Estimates from a network trained on simulations for possibly hypothetical materials:

ML-r2SCAN run on Ru (space group P63/mmc), dilute Ag solute finished: solution enthalpy referenced to the pure solute element = 2.03 eV
ML-r2SCAN run on Cr (space group Im-3m), rhodium dissolved at low concentration finished: solution enthalpy referenced to the pure solute element = 0.19 eV